LaAu2Ga2Mg (P-3m1); ML-DFT (r2SCAN); unscreened plasma energy of free electrons: 5.1 eV
ScBiO4 (I41/a); ML-DFT (r2SCAN); highest polar longitudinal frequency: 662 cm-1
La3OsO7 (Cmcm); ML-r2SCAN shifted to the HSE06 gap; efficiency of an ideal solar cell 0.5 μm thick by direct absorption: 9 %
Ga48Ge11O94(CO2) (C2/m); ML-hybrid DFT (HSE06); estimated band gap with spin-orbit coupling: 3.9 eV
Pt3Sn(111) on Si-terminated Ti3SiC2(0001); ML-r2SCAN+rVV10 (remark: this method failed a lab check); work of adhesion (at most twice the metal's surface energy): 3.3 J/m²
Na2TiO3 (P21/m); ML-DFT (r2SCAN); mean phonon frequency: 336 cm-1
Cd2Sn2PAs3 (C2), V_As^{×}, As-rich; ML-r2SCAN+rVV10; unrelaxed formation energy: 2.3 eV
Ag2Sn3SeF12 (R-3m); ML-r2SCAN shifted to the HSE06 gap; refractive index at long wavelengths: 1.59